interface between LaZn and AlP(110) | ML-r2SCAN | interface energy -1.0 J m⁻²
interface between ScSi and Ga<sub>2</sub>AsP(110) | ML-r2SCAN | interface energy -0.2 J m⁻²
interface between IrO<sub>2</sub> and BeTe(001) | ML-r2SCAN | interface energy -3.6 J m⁻²
Er5Si3 on Si(111), with segregated Au | ML-r2SCAN | interface energy 0.2 J m⁻²
interface between TiGe<sub>2</sub> and ZnO(10-10) | ML-r2SCAN | interface energy -0.6 J m⁻²
interface between Ti<sub>3</sub>AlC<sub>2</sub> and 4H-SiC(000-1) | ML-r2SCAN | interface energy -1.5 J m⁻²
interface between W<sub>2</sub>B and GaSb(110) | ML-r2SCAN | interface energy 1.9 J m⁻²
interface between ScP and Ga<sub>2</sub>AsSb(001) | ML-r2SCAN | interface energy 0.8 J m⁻²
CoZn13 on BP(001) | ML-r2SCAN | interface energy 1.1 J m⁻²
interface between Ru<sub>2</sub>B<sub>3</sub> and AlGaN<sub>2</sub>(0001) | ML-r2SCAN | interface energy 1.5 J m⁻²
ScB12 on AlGaN2(000-1) | ML-r2SCAN | interface energy 0.4 J m⁻²
YSi on AlGaAs2(001) | ML-r2SCAN | interface energy -0.5 J m⁻²
PtGe2 on Cd2SeTe(001) | ML-r2SCAN | interface energy 0.7 J m⁻²
interface between MoN and BeTe(110) | ML-r2SCAN | interface energy -2.5 J m⁻²
interface between NiAs and H-terminated diamond(100) | ML-r2SCAN | interface energy 1.1 J m⁻²
Y3Ge5 on β-Ga2O3(010) | ML-r2SCAN | interface energy -1.2 J m⁻²
Ti2AlC on Ge(001) | ML-r2SCAN | interface energy 0.0 J m⁻²
interface between Ni<sub>4</sub>B<sub>3</sub> and In<sub>2</sub>AsP(001) | ML-r2SCAN | interface energy 1.2 J m⁻²
interface between MoIr<sub>3</sub> and c-BN(001) | ML-r2SCAN | interface energy 4.6 J m⁻²
Cd on ZnO(0001) | ML-r2SCAN | interface energy 0.7 J m⁻²
interface between GdB<sub>6</sub> and Ga<sub>2</sub>AsSb(001) | ML-r2SCAN | interface energy 0.7 J m⁻²
interface between Nb<sub>6</sub>C<sub>5</sub> and Si(100), with interfacial P | ML-r2SCAN | interface energy 1.2 J m⁻²
interface between TiC and GaSb(100) | ML-r2SCAN | interface energy 1.1 J m⁻²
interface between V<sub>3</sub>Sb and SiGe(110) | ML-r2SCAN | interface energy 0.8 J m⁻²